crystal & symmetry & functional & shear modulus μ [GPa] \\
\hline
Hg$_{2}$NaO$_{2}$Br & No. 180 & ML-r2SCAN+rVV10 & 12.9 \\